ML estimates

ML-r2SCAN meta-GGA predicts that a Pt₃In/boron arsenide (001) stack has an interface energy per unit area of 0.41 J/m². ML-r2SCAN meta-GGA gives a TaSn₂/silicon(001) stack, with interfacial Hf an interface energy per unit area of 0.78 J/m². ML-r2SCAN meta-GGA gives a zirconium nitride/silicon(111) stack an interface energy per unit area of 1.50 J/m². ML-r2SCAN meta-GGA predicts that an α-FeSi₂/gallium arsenide (110) stack has an interface energy per unit area of 1.81 J/m². ML-r2SCAN meta-GGA gives a VIr/InGaP₂(110) stack an interface energy per unit area of 0.85 J/m². ML-r2SCAN meta-GGA gives a titanium monoantimonide/beryllium telluride (001) stack an interface energy per unit area of 0.73 J/m². ML-r2SCAN meta-GGA predicts that a niobium-tin/diamond(001) stack has an interface energy per unit area of 3.58 J/m². ML-r2SCAN meta-GGA gives a tantalum diboride/AlGaN₂(0001) stack an interface energy per unit area of -0.12 J/m². ML-r2SCAN meta-GGA gives a palladium silicide/aluminum phosphide (001) stack an interface energy per unit area of 1.11 J/m². ML-r2SCAN meta-GGA gives a ZrGa₂/InAlAs₂(110) stack an interface energy per unit area of 0.81 J/m². ML-r2SCAN meta-GGA predicts that a Zr₂Ni/Cd₂SeTe(110) stack has an interface energy per unit area of -0.13 J/m². ML-r2SCAN meta-GGA predicts that an osmium/cadmium telluride (001) stack has an interface energy per unit area of 2.07 J/m². ML-r2SCAN meta-GGA predicts that Mg2La on diamond(001) has an interface energy per unit area of 3.08 J/m². ML-r2SCAN meta-GGA predicts that TiAl3 on F-terminated diamond(111) has an interface energy per unit area of -3.97 J/m². ML-r2SCAN meta-GGA gives YS on GaP(001) an interface energy per unit area of 0.27 J/m². ML-r2SCAN meta-GGA gives PtBi on AlAs(001) an interface energy per unit area of 0.53 J/m². ML-r2SCAN meta-GGA predicts that a FeNi/SiGe(110) stack has an interface energy per unit area of 1.42 J/m². ML-r2SCAN meta-GGA gives a Ni₂Ga₃/indium phosphide (001) stack an interface energy per unit area of 0.97 J/m². ML-r2SCAN meta-GGA gives a trimolybdenum silicide/Ga₂AsP(001) stack an interface energy per unit area of 1.39 J/m². ML-r2SCAN meta-GGA predicts that a LaZn/silicon(111) stack, with interfacial S has an interface energy per unit area of -1.18 J/m². ML-r2SCAN meta-GGA predicts that a pentaniobium trisilicide/α-Ga₂O₃(0001) stack has an interface energy per unit area of -0.12 J/m². ML-r2SCAN meta-GGA gives a dizirconium silicide/zinc telluride (110) stack an interface energy per unit area of 0.69 J/m². ML-r2SCAN meta-GGA gives HfB2 on Ge(110) an interface energy per unit area of 1.88 J/m². ML-r2SCAN meta-GGA predicts that a tungsten/H-terminated diamond(111) stack has an interface energy per unit area of 2.65 J/m².